Task: estimate the ML model of a learned potential result for amorphous 71.8SiO2-28.2Ta2O5 (mol%).
Answer: density (d) 4.25 g/cm3

Task: estimate the ML model of a learned potential result for amorphous 44.6Al2O3-33.9La2O3-10.7SiO2-10.7TiO2 (mol%).
Answer: density (d) 4.42 g/cm3

Q: What does an ML model of a learned potential give for amorphous 28.2Al2O3-46.2MgO-25.6SiO2 (mol%)?
A: The density (d) is 2.75 g/cm3.

Task: estimate the ML model of a learned potential result for a-As37Ge10Se20Te33.
Answer: density (d) 4.84 g/cm3

Q: What does an ML model of a learned potential give for a-S13Ge13As3Se71?
A: The density (d) is 3.76 g/cm3.

Q: What does an ML model of a learned potential give for a-Si0.73Y0.27O0.932N0.622?
A: The density (d) is 3.45 g/cm3.

Task: estimate the ML model of a learned potential result for a-Ge5Sb4S91.
Answer: density (d) 2.24 g/cm3

Q: What does an ML model of a learned potential give for amorphous Si53Sc23Ti14Y10 oxide?
A: The density (d) is 3.02 g/cm3.